Learned estimates of DFT results for known or invented materials

According to ML-r²SCAN, tetragonal Ba2SrZn4In2Au3 in I4/mmm, No. 139 has an elastic constant (C13) of 37 GPa.
At the ML-r²SCAN level, Hf8Ga in I4/mmm shows a unscreened plasma energy of free electrons of 2.91 eV.